| Compound | Space group | System | Theory | Remark | Result |
|---|---|---|---|---|---|
| Li₂MgGeTe₄ | #82 | - | ML-r²SCAN+rVV10 | - | predicted E_g 1.38 eV |
| amorphous Ge19Si7Sb5Se38S31 | - | - | an ML model of a learned potential | - | density (d) 3.26 g/cc |
| ScRuGd | #189 | - | ML-DFT-r2SCAN | - | Drude plasma energy ħΩ_p 2.07 eV |
| KInMo₂O₈ | #62 | In interstitial, at the allowed chemical potentials that minimize its formation energy | ML-r²SCAN with HSE06 band edges | further charges may be stable | defect formation energy E^f for a mid-gap Fermi level 0.91 eV |
| Ba₉AgSn₂Pd₂₄ | #6 | - | ML-DFT-r2SCAN | - | Drude plasma energy ħΩ_p 1.97 eV |
| Rh | #225 | dilute-limit Fe incorporation | ML-DFT-r2SCAN | - | heat of solution with respect to the pure elemental solute -0.39 eV |
| double-layer CuC₂S₂O₆F₆ | - | - | ML-r²SCAN+rVV10 | this method failed a lab check | work of separation 0.162 J/m^2 |
| InN(101̄0)/HfSe₃(001) junction | - | - | ML-r²SCAN+rVV10 with HSE06 band edges | - | valence band offset ΔE_v (positive if lower in the substrate) -0.21 eV |
| Ge2Mg3 | P-3m1 | (0001) surface | ML-DFT-r2SCAN | - | workfunction 3.37 eV |
| In0.5625Ga0.4375As/AlAs0.75Sb0.25 on GaAs(001) | - | - | ML-HSE06 + SOC | this method failed a lab check | conduction band offset ΔE_c (positive if lower in the first layer) 0.47 eV |
| amorphous Ge40As22S19Se19 | - | - | ML-r²SCAN+rVV10 | a learned potential made the glass | Young's modulus (Y) 34.2 GPa |
| TiAl(101) on lithium niobate-structured LiTaO₃(101̄0) | - | - | ML-r²SCAN+rVV10 | this method failed a lab check | work of separation 1.76 J/m^2 |
| Sr₂SiSe₄ | #11 | - | ML-r²SCAN+rVV10 | - | conduction-band effective mass 0.69 m_e |
| Sc₄GaS₃ | #194 | neutral Sc vacancy, Sc-rich limit | ML-DFT-r2SCAN | - | formation energy 1.84 eV |
| CaNbTe2 | P4/mmm | - | ML-r²SCAN+rVV10 | - | shear modulus μ 36.8 GPa |
| La2Pt2Ge3 | P21/c | - | ML-DFT-r2SCAN | - | predicted E_g 0.00 eV |
| Rb2DyIO6 | R-3m | - | ML-DFT-r2SCAN | 4f levels left out | predicted E_g 2.91 eV |
| film of PdCoO₂(011̄2) on KTbS₂(101̄4) | - | - | ML-r²SCAN+rVV10 with HSE06 band edges | this method failed a lab check; 4f levels left out | electron injection barrier 1.57 eV |
| a-Ge₂₄Sb₈Se₃₀Te₃₈ | - | - | ML-DFT-r2SCAN | a learned potential made the glass | static dielectric constant 19.2 |
| BaNi₂Ge | #59 | - | ML-DFT-r2SCAN | - | Drude plasma energy ħΩ_p 3.61 eV |
| β-AlInₓGa₁₋ₓO₃ (x = 0.5)–β-Al₀.₅In₀.₂₅Ga₁.₂₅O₃ heterointerface on a (2̄01) β-Al₀.₅Ga₁.₅O₃ substrate | - | - | an ML model of a dielectric-dependent hybrid + SOC | this method failed a lab check | valence band offset ΔE_v (positive if lower in the second layer) 0.09 eV |
| TiN(001) on CoSi(001) (FeSi structure) | - | - | ML-r²SCAN+rVV10 | this method failed a lab check | work of separation 2.02 J/m^2 |
| Ge2TeS | Pmc21 | S and Te on each other's sites, charge: 0 | ML-r²SCAN+rVV10 | - | close anti-site pair energy -0.10 eV |
| a-W₀.₃₄Ge₀.₃₄Sn₀.₂₄Hf₀.₀₈O₂.₃₄ | - | - | ML-DFT-r2SCAN | a learned potential made the glass | static dielectric constant 9.4 |
| Zr5HgN8 | R-3m | - | ML-DFT-r2SCAN | - | electron-phonon resistivity at 300 K 112 uOhm cm |
| InₓGa₁₋ₓAs (x = 0.9375)–In₀.₀₆₂₅Al₀.₂₅Ga₀.₆₈₇₅Sb heterointerface on a (001) InP substrate | - | - | ML-HSE06 + SOC | this method failed a lab check | conduction band offset ΔE_c (positive if lower in the first layer) 1.07 eV |
| K₄Na₂CaMg₂Br₁₂ | #2 | - | ML-DFT-HSE06 | - | electronic part of the relative permittivity (ε_el) 2.81 |
| In2CrTeO8 | Cmmm | F on O's site | an ML model of the study of a defect (r²SCAN, against HSE06's band edges, with one trapped carrier's self-interaction removed) | further charges may be stable | energy of formation of the defect with the Fermi energy at the gap centre, in the growth limit that favours it 0.03 eV |
| AgCoS₂ | #160 | - | ML-DFT-r2SCAN | - | low-frequency dielectric constant 16.2 |
| Ba₆MgCu₂Te₃S₆ | #12 | - | ML-HSE06 with spin-orbit coupling where it matters, over all directions | - | conduction-band effective mass 1.26 m_e |
| Ce₄Ni₄AsP₃ | #148 | - | ML-DFT-r2SCAN | - | shear modulus μ 53 GPa |
| La₂Sc₂Al₂Cr₄S₁₅ | #8 | - | ML-r²SCAN+rVV10 | - | average lattice thermal conductivity κ_L at 300 K without isotope scattering (Boltzmann transport equation, r2SCAN) 3.11 W/m·K |